Surrogate-model predictions

When In at a site normally held by Zr with Si on the Zr sublattice as its nearest neighbour in monoclinic ZrO2 (P21/c) is calculated with ML-estimated HSE06 (remark: shallow levels aren't counted), the position of the +2/+1 level above the VBM is 0.3 eV.